Read every value below as a machine-learned estimate of what the stated method would give, not as a calculation or measurement. Some random noise has been added.

In the case of Mo(110)/rock salt-type TaN(001) with 13.5 atoms of B per square nanometre between film and substrate (remark: this method has passed no lab check, and failed one on pairs that react), the interfacial work of separation (both surfaces relaxed, impurity retained by the one that binds it more strongly) from ML-predicted r2SCAN+rVV10 is 2.9 J/m².
The ML-predicted r2SCAN value of the relaxed work of adhesion for an interface holding an amount of Al equivalent to 3/4 ML between Zn(0001) and NbB(111) (CrB structure) (remark: not checked against measurements) is 1.4 J/m².
Density functional theory with ML-predicted r2SCAN+rVV10 puts the relaxed interfacial work of separation for a layer of Pd(111) on a substrate of HfO2(111) (baddeleyite structure) with 13.3 F atoms per square nanometre sandwiched between them (remark: this method failed a lab check: a work of adhesion's change between two substrates) at 1.6 J/m2.
With ML-predicted r2SCAN, the relaxed interfacial work of separation for Mo(110) in contact with Fe2P-type Pd2Si(10-11) across an interface containing 12.9 atoms of F per square nanometre (remark: not checked against measurements) is 0.4 J/m2.
If you need the relaxed adhesion energy (work per area to split the interface, minimized over which surface keeps the impurity) for LaAlO3(10-14) (rhombohedral perovskite structure) covered first with 1.1e15 atoms/cm² of Cl and then with Rh(111) (remark: this method failed a lab check: a work of adhesion's change between two substrates), ML-predicted r2SCAN+rVV10 gives about 0.8 J/m2.
Q: What is the ML-predicted r2SCAN interfacial work of separation for the Ag(001)-on-ζ-Fe2N-type Mo2C(111) interface carrying H at an areal density of 11.2 nm^-2 (remark: not checked against measurements)? A: 1.3 J/m².
The ML-predicted r2SCAN+rVV10 functional places the work of separation (relaxed separated slabs minus the joined interface, per unit area, with the impurity on its preferred side) for Cr(110)/Zr-ended 211 MAX-type Zr2SnC(0001) with S at 1/2 monolayer coverage between film and substrate (remark: this method has passed no lab check, and failed one on pairs that react) at about 2.5 J/m2.
The ML-predicted r2SCAN work of separation after relaxation for W(110) on rutile-type IrO2(100) with F impurities at 4.7e14 cm⁻² where the two meet (remark: not checked against measurements) is 2.8 J/m2.
ML-predicted r2SCAN puts the relaxed work of separation (impurity left on the energetically preferred surface) for the Pb(111)/B-ended TaB2(0001) (aluminium diboride structure) junction incorporating H at a dose of 8.1e14 cm^-2 (remark: not checked against measurements) at 0.1 J/m².
The relaxed separation work (lower of the values for leaving the impurity on the film or on the substrate) obtained with ML-predicted r2SCAN for Ru(0001) on NbC(001) (rock salt structure) with Cl at a dose of 1.1e15 cm^-2 between them (remark: not checked against measurements) is 0.9 J/m².
For the Ru(0001)/baddeleyite-type HfO2(-111) stack with N at an areal density of 4.6 nm^-2 between the layers (remark: this method failed a lab check: a work of adhesion's change between two substrates), we find the ML-predicted r2SCAN+rVV10 relaxed work of separation to be about 1.45 J/m².
